compound, method, remark, electron barrier [eV]
3C-SiC(110) contacted by Rh2Sb, ML-r2SCAN with HSE06 band edges, this method failed a lab check, 0.71